ML estimates

ML-r2SCAN with HSE06 band edges run on film of Pt2Si on 4H-SiC(000-1) (remark: this method failed a lab check) finished: n-type SBH = 1.18 eV
ML-r2SCAN with HSE06 band edges run on LaPt2 on GaP(001) (remark: this method failed a lab check) finished: n-type SBH = 1.05 eV